These calculated values have been blurred a little, so none is exact.

For an interstitial N atom neighboring a F substitutional on O in monoclinic hafnium dioxide (remark: F_O–N_i can rearrange into a lower defect; N_i can rearrange into a lower defect), the binding energy (positive if they attract) (Fermi level at mid-gap) at the approximate HSE06 level of theory is 0.85 eV.
With exchange and correlation described by approximate r2SCAN+rVV10 with HSE06 band edges, the conduction offset (film less substrate) for a Ga2AsP(100) [zincblende (110)]/CeO2(110) heterostructure is 0.9 eV.
In approximate HSE06 + SOC, the electron barrier from the first layer into the second associated with the In0.4375Al0.5625As0.875P0.125/In0.625Al0.375As0.875P0.125 interface on InP(001) is about -0.43 eV.
For P on the In site neighboring an O substitutional on P in zincblende indium(III) phosphide, the binding energy (positive if they attract) (Fermi level at the conduction band's bottom) expected from approximate HSE06 is 1.90 eV.
The approximate HSE06 binding energy (positive if they attract) (between neutral defects) for P on Ge's site next to interstitial H in diamond-cubic Ge (Fd-3m) is about 1.14 eV.
Property: upper bound on the migration barrier (within the (1 0 0) plane); system: O-vacancy-assisted migration of O-site C in monoclinic hafnium dioxide (P2_1/c, neutral); approximate r2SCAN value: 3.30 eV.
